Calculated results with some random noise added

{"formula": "α-quartz SiO2", "sg": "P3221", "case": "germanium substituting for silicon paired with magnesium substituting for silicon", "xc": "approximate HSE06", "remark": "the host may rearrange around Ge_Si–Mg_Si(+1)", "ε(+1/0) referenced to the valence band edge [eV]": 1.12}
{"formula": "baddeleyite-type HfO2", "case": "S on O's site next to a vacancy of O", "xc": "approximate HSE06", "remark": "a level of S_O–v_O may be missing", "0/-2 level relative to the VBM [eV]": 4.89}
{"formula": "4H-SiC", "case": "C vacancy beside Si substituting for C", "xc": "approximate HSE06", "remark": "Si_C–v_C can rearrange into a lower defect", "location of ε(+1/0) above the valence band edge [eV]": 1.51}
{"formula": "monoclinic ZrO2", "case": "Nb_Zr substitutional defect adjacent to La on the Zr sublattice", "xc": "approximate HSE06", "+1/0 thermodynamic level (from VBM) [eV]": 0.51}